Machine-learning estimates, not calculations

At the ML-estimated HSE06 level, Cd on Ga's site next to interstitial Cr in zinc-blende GaP (space group F-43m) (remark: shallow levels aren't counted) shows a (-/0) CTL above the VBM of 1.84 eV.
At the surrogate HSE06 level, the Be$_\text{Al}$–Cl$_\text{O}$ complex in sapphire (alumina) (remark: shallow levels aren't counted) shows a (+/2+) CTL above the VBM of 0.79 eV.
According to ML-estimated HSE06, S on Si's site next to interstitial Co in diamond cubic Si (space group Fd-3m) (remark: shallow levels aren't counted) has a (0/+) CTL above the VBM of 1.01 eV.
According to surrogate HSE06, the As$_\text{O}$–Mn$_\text{i}$ complex in cuprite (cuprous oxide) (remark: shallow levels aren't counted) has a (+/2+) CTL above the VBM of 0.17 eV.